# Output of a DFT surrogate for possibly hypothetical materials

hexagonal Sc₃Ti₄ [#176] by ML-r2SCAN => reflectivity (450 nm) 55.2 %
cubic CrMn₂Ru [#225] by ML-r2SCAN => reflectivity (450 nm) 51.8 %